Surrogate-model predictions

{"formula": "4H-silicon carbide", "case": "complex formed by a Mn-for-C substitution and a Cl-for-C substitution", "xc": "ML-HSE", "binding energy (positive if they attract) (Cl_C(+2) + Mn_C(-1) → Cl_C–Mn_C(+1)) [eV]": 1.4}